Within ML-r²SCAN, orthorhombic AcTaO4 in Pbca, no. 61 is found to have a r2SCAN electronic dielectric constant of 4.46.